Machine-learning estimates (not simulated directly)

[ML-r2SCAN] La2MgCu [Pmc21]: C11 = 60 GPa
[ML-r2SCAN] IrNi2 [Immm]: phonon free energy Fph(298 K) = -11 meV/atom